According to ML-DFT (r2SCAN), CuTeS₂ (space group Pmna, no. 53) has a N(EF) of 0.36 per eV per atom.
According to ML-DFT (r2SCAN), Cu5AuSe8 (space group F-43m) has a N(EF) of 0.61 per eV per atom.
At the ML-DFT (r2SCAN) level, LaAg₇Zn₅ (space group Imm2, no. 44) shows a N(EF) of 0.38 per eV per atom.
At the ML-DFT (r2SCAN) level, Ca₃Pd₇Ga₄ (space group C2/m, no. 12) shows a N(EF) of 0.34 per eV per atom.
At the ML-DFT (r2SCAN) level, Mg₂Zr₃CuP₆ (space group C2/m, no. 12) shows a N(EF) of 0.25 per eV per atom.
At the ML-DFT (r2SCAN) level, Ca4Ga4AgAu (space group C2/m) shows a N(EF) of 0.50 per eV per atom.
According to ML-DFT (r2SCAN), ErIr₃Ga₂ (space group P6/mmm, no. 191) has a N(EF) of 0.50 per eV per atom.
According to ML-DFT (r2SCAN), Ca₂Ir₂GaFe (space group Ibam, no. 72) has a N(EF) of 0.35 per eV per atom.
According to ML-DFT (r2SCAN), GdTlAsPtN₂ (space group Cm, no. 8) has a N(EF) of 0.18 per eV per atom.
According to ML-DFT (r2SCAN), ThPd4As2 (space group Cmmm) has a N(EF) of 0.40 per eV per atom.
At the ML-DFT (r2SCAN) level, Ti₄GaSnN₂ (space group P6̄m2, no. 187) shows a N(EF) of 0.53 per eV per atom.
According to ML-r2SCAN+rVV10, PrDyYb₂S₆ (space group P2₁/m, no. 11) has a N(EF) of 0.49 per eV per atom.
At the ML-DFT (r2SCAN) level, Sc₃Rh₂Sn (space group Cmmm, no. 65) shows a N(EF) of 0.44 per eV per atom.
At the ML-DFT (r2SCAN) level, SrPtSn₂ (space group P2₁/m, no. 11) shows a N(EF) of 0.36 per eV per atom.
According to ML-DFT (r2SCAN), LaCo₂Sn₂ (space group P4/nmm, no. 129) has a N(EF) of 0.69 per eV per atom.
According to ML-DFT (r2SCAN), Zr2Al7Ga7Sb4 (space group I4/mmm) has a N(EF) of 0.33 per eV per atom.
According to ML-DFT (r2SCAN), CaPtCuSi₂ (space group C2/m, no. 12) has a N(EF) of 0.37 per eV per atom.
At the ML-r2SCAN+rVV10 level, Mg₂ZnInBi₅ (space group Cmcm, no. 63) shows a N(EF) of 0.40 per eV per atom.
According to ML-r2SCAN+rVV10, Y₆RhSb₂ (space group P6̄2m, no. 189) has a N(EF) of 0.52 per eV per atom.
According to ML-DFT (r2SCAN), Rh3P (space group Pm-3m) has a N(EF) of 0.44 per eV per atom.
At the ML-r2SCAN+rVV10 level, Ba₂YCa₂Bi₄ (space group C2/m, no. 12) shows a N(EF) of 0.30 per eV per atom.
At the ML-DFT (r2SCAN) level, Pb₈P₃SeS₄ (space group R3̄m, no. 166) shows a N(EF) of 0.33 per eV per atom.
At the ML-DFT (r2SCAN) level, La₂OS (space group P3̄m1, no. 164) shows a N(EF) of 0.29 per eV per atom.
At the ML-DFT (r2SCAN) level, La₄TiGa₈Ag₆Au₂ (space group P3̄m1, no. 164) shows a N(EF) of 0.53 per eV per atom.
According to ML-DFT (r2SCAN), Ba₂Ir₄SnGe₃ (space group P4̄m2, no. 115) has a N(EF) of 0.49 per eV per atom.
At the ML-DFT (r2SCAN) level, Ca₂Y₈Ge₄S₅ (space group Fm3̄m, no. 225) shows a N(EF) of 0.20 per eV per atom.
At the ML-DFT (r2SCAN) level, LaSr₁₂Ca₅ (space group C2/m, no. 12) shows a N(EF) of 0.9 per eV per atom.
According to ML-DFT (r2SCAN), Sc₄Al₂Zn (space group R3̄m, no. 166) has a N(EF) of 0.70 per eV per atom.
According to ML-DFT (r2SCAN), Ba₂Pt₄CuAs₃ (space group P4̄m2, no. 115) has a N(EF) of 0.45 per eV per atom.
At the ML-DFT (r2SCAN) level, ZnScRuPt (space group P4̄m2, no. 115) shows a N(EF) of 0.46 per eV per atom.
According to ML-DFT (r2SCAN), Sr2NiZn6 (space group P-3m1) has a N(EF) of 0.45 per eV per atom.
At the ML-DFT (r2SCAN) level, MgIr₂Ga₂ (space group P6₃/mmc, no. 194) shows a N(EF) of 0.33 per eV per atom.